Estimates, from a fitted model

ML-estimated band gap [electronvolts]
Ag<sub>3</sub>Se<sub>4</sub>Ta is 2.3
Ta<sub>2</sub>Ba<sub>3</sub>S<sub>9</sub> is 2.0
AgInBa<sub>4</sub>Te<sub>6</sub> is 1.6
Ba<sub>3</sub>Zr<sub>2</sub>Mo<sub>0.9</sub>W<sub>0.1</sub>O<sub>9</sub> is 1.6
V<sub>0.02</sub>Cr<sub>0.98</sub>Si<sub>2</sub> is 0.42
Si<sub>0.01</sub>Ge<sub>0.99</sub> is 0.72
CeMg2H7 is 2.4
K<sub>1.25</sub>As<sub>2.9</sub>Pb<sub>3.5</sub>Bi<sub>4.35</sub>Se<sub>15</sub> is 0.68
Al<sub>4</sub>ZnAs<sub>4</sub>S is 2.2
AlAgHfS<sub>4</sub> is 2.1
Rb<sub>2</sub>NiI<sub>6</sub>O<sub>18</sub> is 3.3
O<sub>0.92</sub>Bi<sub>0.08</sub> is 2.2
Zn<sub>0.99</sub>Co<sub>0.01</sub>O is 3.3
Mg2.75Zn0.25AsN is 1.5
Mg3As1.92P0.08 is 1.8
B<sub>2</sub>SO<sub>6</sub> is 7.9
Al<sub>2</sub>Ba<sub>2</sub>B<sub>4</sub>O<sub>11</sub> is 4.9
Cd<sub>12</sub>Ge<sub>16.97</sub>Sn<sub>0.03</sub>B<sub>8</sub>O<sub>58</sub> is 4.3
Mg<sub>0.26</sub>Zn<sub>0.74</sub>Se is 3.0
RbLa(SO4)2 is 7.5
S1.92OsO0.08 is 2.0
InAs<sub>0.68</sub>Sb<sub>0.32</sub> is 0.15
PtK<sub>2</sub>O<sub>3</sub> is 1.4
HfGeTe<sub>3.6</sub>S<sub>0.4</sub> is 0.60